Estimated by a model fitted to DFT

We ran estimated r2SCAN on Fe on interstitial sites in charge state +3 in wurtzite AlN and found that its migration barrier is 2.09 eV.
We ran ML-predicted HSE06 on the first-neighbour pair formed by C substituting for N and In at a site normally held by Si in β-Si3N4 and found that its binding energy (positive if they attract) (C_N(+1) + In_Si(-1) → C_N–In_Si(0)) is 1.01 eV.
We ran estimated HSE06 on a K_i interstitial beside a chlorine atom at an interstitial site in silicon and found that its binding energy (positive if they attract) (Cl_i(0) + K_i(+1) + e⁻ → Cl_i–K_i(0)) is 0.57 eV.
When the Sn_Si-V_Si pair in α-quartz SiO2 (space group P3221) is calculated with surrogate HSE06, the energy gain upon Sn_Si(0) + v_Si(-4) → Sn_Si–v_Si(-4) is 1.31 eV.
When the Ca_Hf-Ni_i pair in polar orthorhombic HfO2 (space group Pca21) is calculated with ML-predicted HSE06 (remark: shallow levels aren't counted), the -2/-3 charge-state transition energy above the VBM is 5.64 eV.
When the Ni_C-Te_C pair in 3C-SiC (space group F-43m) is calculated with estimated HSE06, the binding energy (Fermi level at the conduction band's bottom) is 1.58 eV.
We ran ML-HSE06 on Sn at a Sc site next to a Cu_i interstitial in bixbyite Sc2O3 and found that its binding energy (positive if they attract) (between neutral defects) is 2.05 eV.
When Ba on Zr's site next to P on Zr's site in monoclinic ZrO2 is calculated with ML-estimated HSE06, the binding energy for E_F pinned at the host's own trapped hole's level is 0.92 eV.
We ran ML-HSE06 on C on Al's site next to F on O's site in θ-Al2O3 and found that its complex binding energy, C_Al(0) + F_O(+1) → C_Al–F_O(+1) is 0.98 eV.
When S migration by the vacancy mechanism in Y2O3 (space group Ia-3) (bixbyite, on O's site, paired with a vacancy of O, charge +2) is calculated with surrogate r2SCAN, the kinetic barrier to long-range diffusion is 1.73 eV.
When substitutional Ag on the Mo sublattice next to substitutional Ti on the Mo sublattice in molybdenite (MoS2) (space group P63/mmc) is calculated with ML-predicted HSE06 (remark: shallow levels aren't counted), the thermodynamic charge transition level (0/-1) from the valence band is 0.07 eV.
When Zn migration by the interstitial mechanism in ZrSiO4 (space group I41/amd) (zircon-type, charge 0) is calculated with surrogate r2SCAN, the rate-limiting migration barrier is 0.34 eV.
When yttrium in place of one gallium atom paired with a Cr_i interstitial in wurtzite GaN (space group P63mc) is calculated with ML-HSE06, the binding energy (positive if they attract) (Y_Ga(0) + Cr_i(+2) → Y_Ga–Cr_i(+2)) is 0.31 eV.
We ran surrogate HSE06 on interstitial Cr next to interstitial Zn in wurtzite ZnO (space group P63mc) and found that its binding energy (positive if they attract) (Cr_i(+1) + Zn_i(+2) → Cr_i–Zn_i(+3)) is -0.59 eV.
We ran ML-HSE06 on a single P atom replacing O paired with Cu at an interstitial site at nearest-neighbour distance in β-Ga2O3 and found that its charge-conserving binding energy for P_O(0) + Cu_i(+1) → P_O–Cu_i(+1) is 0.74 eV.
We ran ML-predicted HSE06 on F on the S sublattice directly beside O occupying one S site in 2H-WS2 (space group P63/mmc) (remark: shallow levels aren't counted) and found that its transition level for 0/-1 relative to the VBM is 1.41 eV.